# ML estimates for materials that may not exist (not calculations)

According to ML-r2SCANh, SrCd2Te2O7 (C2) has an E_form of -1.56 eV per atom.

According to ML-DFT (r2SCAN), amorphous Co85Hf6Fe9 (remark: a learned potential made the glass; the modulus is about 15% above a fully relaxed glass's) has an elastic modulus of 157 GPa.

At the ML-DFT (r2SCAN) level, MgZnPdF6 (P-31c) (at 300 K) shows a phonon thermal conductivity of the isotopically pure crystal of 6.6 W/(m K).

According to ML-r2SCAN with HSE06 band edges, C on O's site in Ba2MgTeO6 (Fm-3m) (remark: further charges may be stable) has a (−1/0) acceptor level above the valence band of 3.36 eV.

At the ML-r2SCAN with HSE06 band edges level, a substitutional Pb impurity at the Tl site (PbTl) in TlNbF6 (R-3) (remark: further charges may be stable) shows a (−1/0) acceptor level above the valence band of 4.77 eV.

At the ML-DFT (r2SCAN) level, HfAgAuCu (I-4m2) shows a ħω_p of 4.09 eV.

At the ML-DFT (r2SCAN) level, Ba6Au3F (Cmc2_1) shows a predicted Eg of 0.00 eV.

According to ML-DFT (r2SCAN), lanthanum tantalate (C2/c) (at 300 K) has a phonon thermal conductivity of the isotopically pure crystal of 3.5 W/(m K).

At the ML-r2SCAN with HSE06's shift level, a-Ga4Si59Te37 (remark: a learned potential made the glass; this method failed a lab check) shows a predicted Tauc optical gap of 0.99 eV.

According to ML-r2SCAN+rVV10 with HSE06 band edges, monolayer PtS2 on Au(100) (remark: this method failed a lab check) has an n-type SBH of 0.91 eV.

According to ML-DFT (r2SCAN), the (310) surface of Y3SnC (Pm-3m) has a surface energy of 1.35 J m⁻².

According to ML-hybrid DFT (HSE06), Ba2GaInB6 (P4/mmm) has a predicted Eg of 0.00 eV.